# Properties predicted by machine learning for possibly hypothetical materials (not simulated directly)

We ran ML-r2SCAN meta-GGA on LaSi₂ deposited on CdS(0001) and found that its interface energy E_int is -1.54 J/m^2. We ran ML-HSE06 hybrid DFT on Cs₂Rb₂Ni₂SnGeSe₈ in C2, no. 5 and found that its estimated energy gap is 2.38 eV. When RaCo₂F₆ (radium cobalt fluoride) in P-31m, no. 162 is calculated with ML-HSE06 hybrid DFT, the electronic dielectric constant is 2.21. We ran ML-r²SCAN with HSE06 band edges on MoPt2Si3 on AlN(10-10) (remark: this method failed a lab check) and found that its n-type Schottky barrier is 2.49 eV. We ran ML-r2SCAN meta-GGA on largely disordered Re3Pt on amorphous SiO2 (remark: a learned potential made the glass; this method failed a lab check) and found that its metal gate effective work function is 4.64 eV. We ran ML-r2SCAN meta-GGA on Li/Mn site exchange in Sc₃MnLi₃Si₂ (scandium manganese lithium silicide) in P-62m, no. 189 (charge: 0) and found that its swap energy ΔE_swap for two nearby atoms is 0.20 eV. When Si₃Ge with a Sc₀.₈In₀.₂O₁.₅ overlayer is calculated with ML-r²SCAN with hybrid band edges (remark: a learned potential made the glass; this method failed a lab check), the ΔEc (Sc₀.₈In₀.₂O₁.₅ minus Si₃Ge) is 1.21 eV. We ran ML-r2SCAN meta-GGA on the (10-11) surface plane of MnCd₂ intermetallic in P6/mmm, no. 191 and found that its specific surface energy is 0.82 J/m^2.